{"formula": "In0.25Al0.75N/Al0.75Ga0.25N on GaN(0001)", "xc": "ML-HSE06+SOC", "remark": "this method failed a lab check", "CBO (second layer − the first layer) [eV]": 0.88}
{"formula": "junction between AlxGa1−xAs (x = 0.0625) and AlxGa1−xAs (x = 0.5), (001) orientation, at the in-plane lattice constant of Si0.5Ge0.5", "xc": "ML-HSE06+SOC", "remark": "this method failed a lab check", "CBO (second layer − the first layer) [eV]": 0.20}
{"formula": "junction between InxGa1−xAs (x = 0.3125) and InP1−xSbx (x = 0.375), (001) orientation, at the in-plane lattice constant of In0.75Al0.25As", "xc": "ML-HSE06+SOC", "remark": "this method failed a lab check", "CBO (second layer − the first layer) [eV]": 0.30}
{"formula": "junction between InxGa1−xN (x = 0.125) and In0.125Al0.25Ga0.625N, (0001) orientation, at the in-plane lattice constant of GaN", "xc": "ML-HSE06+SOC", "remark": "this method failed a lab check", "CBO (second layer − the first layer) [eV]": 0.28}
{"formula": "In0.0625Al0.75Ga0.1875N/Al0.375Ga0.625N on GaN(10−10)", "xc": "ML-HSE06+SOC", "remark": "this method failed a lab check", "CBO (second layer − the first layer) [eV]": -0.21}
{"formula": "junction between InxGa1−xN (x = 0.125) and InxGa1−xN (x = 0.375), (0001) orientation, at the in-plane lattice constant of In0.125Ga0.875N", "xc": "ML-HSE06+SOC", "remark": "this method failed a lab check", "CBO (second layer − the first layer) [eV]": -0.57}
{"formula": "junction between Si1−xGex (x = 0.75) and In0.4375Al0.5625As0.1875P0.8125, (110) orientation, at the in-plane lattice constant of GaAs", "xc": "ML-HSE06+SOC", "remark": "this method failed a lab check", "CBO (second layer − the first layer) [eV]": 0.13}
{"formula": "junction between Si and Si0.3125Ge0.625Sn0.0625, (110) orientation, at the in-plane lattice constant of Ge", "xc": "ML-HSE06+SOC", "remark": "this method failed a lab check", "CBO (second layer − the first layer) [eV]": 0.42}